Machine-learning estimates, not calculations

Crystal  System  Functional  Kinetic barrier to long-range diffusion [eV]
monoclinic ZrO2  Al_i^+3  ML-estimated r2SCAN  2.24